crystal	space group	functional	E_f [eV atom⁻¹]
YbNbF7	P21/m	ML-DFT-r2SCAN	-3.68
SbN	Pca21	ML-DFT-r2SCAN	0.24
Mn5 O18 Sr6 Ti1	P2_1/c, #14	ML-r²SCAN+U	-2.71
Pt7 Sb3	Immm, #71	ML-DFT-r2SCAN	-0.22